Surrogate-model predictions

the S-terminated Ti2SC(0001) (211 MAX structure)/Sc(0001) interface was studied in ML-r2SCAN+rVV10 (remark: this method has passed no lab check, and failed one on pairs that react), where its ideal work of separation (W_sep) equals 3.8 J/m². Within ML-r2SCAN+rVV10, a Hf5Si3(0001)/RuP2(010) junction (remark: this method failed a lab check: work of separation) is found to have a separation work of 3.4 J/m². Within ML-r2SCAN+rVV10, Pnma PtSi(100) on Pm-3m CuAu3(100) is found to have a separation work of 2.8 J/m². Within ML-r2SCAN+rVV10, a Ba3SnO(110)/Ge2Sb2Te5(0001) junction (remark: this method failed a lab check: work of separation) is found to have a separation work of 0.8 J/m². a GeSb2Te4(0001)/ZnTe(110) junction was studied in ML-r2SCAN+rVV10, where its separation work equals 0.2 J/m². a Rh(111)/YRh2(110) junction was studied in ML-r2SCAN+rVV10, where its separation work equals 4 J/m². Within ML-r2SCAN+rVV10, a BiOCl(001)/SrBi2Ta2O9(100) junction is found to have a separation work of 0.5 J/m². Within ML-r2SCAN+rVV10, a WSe2(0001)/MgPdF6(0001) junction is found to have a separation work of 0.5 J/m².